Estimates, from a fitted model

For each compound: ML-estimated energy gap [eV]; ML-estimated thermal conductivity [W/m·K]; ML-estimated highest Raman-active frequency [cm⁻¹]
NaFe₂BiO₅ | 1.79, 3.20, 681
Cs₂SnBr₅.₀₅Cl₀.₉₅ | 3.17, 0.51, 252
PrZnSb₀.₀₅As₀.₉₅O | 1.68, 2.72, 429
La₁.₄₂Ti₀.₅₈O₂.₂₈N₀.₆₆ | 2.18, 2.38, 751
PdS₃ | 1.39, 11.0, 488
Co(LaO₃)₂ | 1.16, 2.45, 724
CsSb₀.₉₅As₀.₀₅F₆ | 6.72, 1.53, 662
Y₀.₁₅Nd₀.₈₅CoO₃ | 1.05, 3.71, 676
La₄MgYb₁.₆B₀.₄Te₁₀ | 0.69, 0.65, 292
KSbTe₂ | 0.50, 0.80, 161
F-43m Cr0.02In0.98Sb | 0.23, 7.6, 196
K₂TiCu₁.₈Ag₀.₂S₄ | 2.10, 1.29, 433
Ba₃GeBi₂Se₈ | 0.95, 0.411, 251
SrS₀.₉₅O₀.₀₅ | 4.24, 6.4, 228
Na₂CdF₄ (Pnma, orthorhombic) | 6.99, 1.98, 444
KNi2BCl2O3 | 3.67, 3.36, 1200